| formula | space group | system | theory | result |
|---|---|---|---|---|
| AgAlHgSe4Zn | I-4, No. 82 | temperature: 300 | ML-r²SCAN | direction-averaged phonon thermal conductivity of the isotopically pure crystal at 300 K from the Boltzmann transport equation with r2SCAN 0.8 W m-1 K-1 |
| Ga2O6SiZn | Pbcm, No. 57 | temp. 300 K | ML-r²SCAN | isotopically pure lattice thermal conductivity 5 W m-1 K-1 |
| CsRbLa2Si2O8 | P21 | at 300 K | ML-r²SCAN | isotopically pure lattice thermal conductivity 1.5 W m-1 K-1 |
| Ag2In2S3Te | C2, No. 5 | - | ML-r²SCAN | direction-averaged phonon thermal conductivity of the isotopically pure crystal at 300 K from the Boltzmann transport equation with r2SCAN 0.7 W m-1 K-1 |